Estimates, from a fitted model

For each compound: ML-estimated bulk modulus [GPa]; ML-estimated formation enthalpy [eV/atom]; ML-estimated Young modulus [GPa]
BeSiP2 | 105 -0.50 170
Zn0.9Mn0.1Se | 64 -0.9 68
sodium neodymium iron oxide (Na3Nd3Fe4O12) | 129 -2.5 150
cesium europium iron phosphide (CsEuFe4P4) | 58 -0.74 110
TeO | 33.5 -0.8 58
DyW2 intermetallic | 170 0.04 170
tetragonal B2SbZn2PO2 [P4mm, #99] | 89 -1.1 120
YV2 intermetallic | 88 0.04 57
BaCo intermetallic | 20.3 0.10 21
vanadium antimonide (V8Sb) | 163 -0.15 190
Y3Ni5 [Cmcm] | 101 -0.40 100
ytterbium hafnium oxide (Yb2Hf2O7) | 187 -3.8 250
iron cobalt oxide (FeCoO3) | 223 -1.5 250
Ag15Ga4 intermetallic | 96 -0.03 77
Mg0.9Ni0.1O | 161 -2.9 300
thallium selenide (Tl2Se3) | 22.2 -0.23 24